Machine-learning estimates (not first-principles results)

Q: What does ML-r2SCAN with HSE06 band edges give for a H_i center in Mn3Fe13O21 (space group Cmcm, no. 63) (remark: further charges may be stable)?
A: The (+1/0) thermodynamic transition level above the valence band edge is 1.58 eV.